formula  symmetry  method  reflectance (633 nm) [%]
Y-Sn compound YSn  Pm3̄m  ML-r2SCAN  54.9
W₂Al₂NbTa₃Hf  C2/m  ML-r2SCAN  55.5
Mg-Ga-Co compound Mg₃Ga₃Co₁₆  Cm  ML-r2SCAN  62.9
Ag₈ZnAl₈La₃Ca₄  P3̄m1  ML-r2SCAN  60.4
Co₂FeTa₄YGe  R3̄  ML-r2SCAN  54.4
Ho3Al4  Immm  ML-r2SCAN  50.8
calcium cobalt phosphide (Ca₃Co₇P₂)  Cmmm  ML-r2SCAN  55.4
Y-In compound YIn₂  Cmmm  ML-r2SCAN  62.0
Sc3PtIn5  P-62m  ML-r2SCAN  52.8
Ca-La-Y-Ag compound Ca₂La₃Y₄Ag₁₈  R3̄m  ML-r2SCAN  68.7
scandium ruthenium carbide (ScRuC₂)  Amm2  ML-r2SCAN  47.9
BaMg2Ta  P4/nmm  ML-r2SCAN  64.5